Surrogate-model predictions

We ran surrogate HSE06 on diffusing Co interstitials in charge state 0 in Ga2O3 (β-phase) and found that its migration barrier is 0.14 eV. When substitutional Ti on the Zr site with Ti at a site normally held by Zr as its nearest neighbour in baddeleyite (ZrO2) is calculated with estimated HSE06 (remark: shallow levels aren't counted), the transition level above valence band (+1/0) is 0.45 eV. We ran estimated HSE06 on the Se_Si-Co_i complex in c-Si (remark: shallow levels aren't counted) and found that its transition level for +1/0 relative to the VBM is 1.02 eV. When interstitial Na with an interstitial Fe atom as its nearest neighbour in diamond is calculated with surrogate HSE06, the binding energy (positive if they attract) (Fermi level at the conduction band's bottom) is 2.44 eV. We ran estimated HSE06 on a Cu_La substitution paired with Li at an Al site in rhombohedral LaAlO3 in R-3c and found that its binding energy (positive if they attract) (Fermi level at the conduction band's bottom) is -0.31 eV. When lanthanum replacing a hafnium atom paired with an extra, interstitial nitrogen atom in m-HfO2 is calculated with ML-HSE06, the complex binding energy with E_F at mid-gap is 0.18 eV. We ran surrogate HSE06 on Cu atom at an interstitial site in charge state +2 in SiC (3C) and found that its energy barrier for diffusion (excluding formation) is 1.93 eV. When a defect pair of interstitial vanadium and In-site Ti in cubic In2O3 is calculated with estimated HSE06, the pairing energy for Ti_{In}^{1+} + vanadium_{i}^{2+} ⇌ (Ti_{In}-vanadium_{i})^{3+} (isolated defects minus complex) is -0.51 eV. We ran ML-estimated HSE06 on a complex of Sr substituting for Si and a V_N vacancy in β-Si3N4 and found that its binding energy with the Fermi level at the valence band's top is 2.91 eV. We ran ML-estimated HSE06 on Be on Ge's site next to Mg on Ge's site in quartz-type GeO2 and found that its charge-conserving binding energy for Be_Ge(0) + Mg_Ge(+2) → Be_Ge–Mg_Ge(+2) is 1.93 eV. When Si occupying one In site and P substituting for Zn side by side in InGaZnO4 in P2/m (an ordered alloy) is calculated with ML-HSE06 (remark: shallow levels aren't counted), the E(+4/+2) − E_VBM is 2.13 eV. We ran estimated HSE06 on Bi in interstitial configuration carrying total charge -1 in La2O3 (hexagonal) and found that its migration barrier is 0.7 eV. We ran ML-estimated r2SCAN on interstitial Ni atoms [+1] in Ge in Fd-3m (diamond-cubic) and found that its kinetic barrier to long-range diffusion is 0.13 eV. When a nearest-neighbor pair of a Zn_Y substitution and Sn on the Y site in cubic Y2O3 is calculated with ML-estimated HSE06 (remark: shallow levels aren't counted), the thermodynamic charge transition level (+2/+1) from the valence band is 0.68 eV. We ran surrogate HSE06 on a H_i interstitial beside a vacant Si site in α-quartz SiO2 (remark: shallow levels aren't counted) and found that its transition level above valence band (0/-1) is 3.12 eV. We ran ML-estimated HSE06 on substitutional vanadium on the Ge site next to substitutional P on the Ge site in zinc-blende Si0.5Ge0.5 (ordered alloy structure) and found that its E_b for P_Ge• + vanadium_Ge′ → (P_Ge–vanadium_Ge)× (isolated defects minus complex) is 0.43 eV. We ran estimated HSE06 on fluorine substituting for oxygen beside arsenic substituting for magnesium in MgO in Fm-3m and found that its complex binding energy for total charge +4 is -1.24 eV. When the first-neighbour pair formed by the Zr_Al substitutional defect and a single K interstitial in 2H-AlN is calculated with ML-predicted HSE06, the binding energy (positive if they attract) (Zr_Al(-1) + K_i(+1) → Zr_Al–K_i(0)) is 1.17 eV. We ran ML-HSE06 on a complex of the Nb-on-Ti substitution and the Fe_i defect at nearest-neighbour separation in anatase TiO2 in I41/amd (remark: shallow levels aren't counted) and found that its CBM-referenced depth of ε(+4/+3) is 2.17 eV. When Bi atom at an interstitial site in the +5 charge state in hafnon, HfSiO4 is calculated with ML-estimated r2SCAN, the long-range migration barrier is 1.6 eV. We ran ML-HSE06 on the N_O substitutional defect paired with S at a site normally held by O at nearest-neighbour distance in alpha-Al2O3 in R-3c and found that its binding energy (positive if they attract) (N_O(-1) + S_O(0) → N_O–S_O(-1)) is 0.03 eV. We ran surrogate HSE06 on the nearest-neighbour configuration of N on the Si sublattice and the Se_O substitutional defect in Si2N2O in Cmc21 (remark: shallow levels aren't counted) and found that its depth of the 0/-1 level below the CBM is 3.57 eV. When the 1NN complex of Sc substituting for Hf with Sc at a site normally held by Zr in HfZrO4 in Pc (an ordered alloy) is calculated with ML-estimated HSE06, the binding energy (positive if they attract) (Sc_Hf(+1) + Sc_Zr(0) → Sc_Hf–Sc_Zr(+1)) is 0.89 eV. We ran ML-HSE06 on an interstitial Cl atom and a vacancy left by a missing N atom side by side in wurtzite GaN (remark: shallow levels aren't counted) and found that its energy of the +2/+1 transition above the valence band top is 1.65 eV. We ran ML-HSE06 on Re substituting for Mo beside a P atom occupying a Mo site in bulk 2H-MoS2 and found that its binding energy (positive if they attract) (P_Mo(-1) + Re_Mo(+1) → P_Mo–Re_Mo(0)) is 0.38 eV.